Surrogate-model predictions

At the ML-r²SCAN+rVV10 level, Ccce AuSn4(001) on Fm-3m Yb(111) shows a work of separation of 2.14 J/m².
At the ML-r²SCAN+rVV10 level, the cubic Rb2Se(110)/orthorhombic Sr2Nb2O7(010) interface shows a work of separation of 0.7 J/m².
At the ML-r²SCAN+rVV10 level, the cubic YB6(110)/Nowotny–Juza LiZnP(110) interface (remark: this method failed a lab check: work of separation) shows a work of separation of 1.7 J/m².
According to ML-r²SCAN+rVV10, the tetragonal CoGa3(111)/hexagonal Li3As(10-10) interface (remark: this method failed a lab check: work of separation) has a work of separation of 1.09 J/m².
At the ML-r²SCAN+rVV10 level, the cubic ThN(111)/B3 AlSb(100) interface (remark: this method failed a lab check: work of separation) shows a work of separation of 2.2 J/m².
At the ML-r²SCAN+rVV10 level, Pd(001) on ZrO2(100) (polar orthorhombic hafnia structure) (remark: this method failed a lab check: a work of adhesion's change between two substrates) shows a work of separation of 1.35 J/m².
At the ML-r²SCAN+rVV10 level, the face-centered cubic Pd(110)/orthorhombic MoO3(100) interface (remark: this method failed a lab check: work of separation) shows a work of separation of 1.05 J/m².
At the ML-r²SCAN+rVV10 level, the cubic AlP(110)/cubic LiBr(110) interface shows a work of separation of 0.85 J/m².
According to ML-r²SCAN+rVV10, Pm-3m HfRu(110) on P-3m1 NiTe2(0001) has a work of separation of 2.38 J/m².
At the ML-r²SCAN+rVV10 level, the tetragonal Sn(101)/orthorhombic CaBr2(100) interface (remark: this method failed a lab check: work of separation) shows a work of separation of 0.25 J/m².
At the ML-r²SCAN+rVV10 level, the tetragonal YSi2(001)/cubic YN(100) interface (remark: this method failed a lab check: work of separation) shows a work of separation of 1.5 J/m².
According to ML-r²SCAN+rVV10, the cubic Co2MnSi(111)/cubic PrB6(111) interface has a work of separation of 3.07 J/m².
According to ML-r²SCAN+rVV10, the cubic YZn(110)/cubic Rb2Se(111) interface (remark: this method failed a lab check: work of separation) has a work of separation of 0.66 J/m².
At the ML-r²SCAN+rVV10 level, the tetragonal MgF2(101)/hexagonal BeO(0001)A interface shows a work of separation of 1.96 J/m².
At the ML-r²SCAN+rVV10 level, the cubic GaSb(110)/cubic InAs(110) interface shows a work of separation of 1.4 J/m².
At the ML-r²SCAN+rVV10 level, the trigonal La2O2Se(0001)/cubic PbS(111) interface shows a work of separation of 0.48 J/m².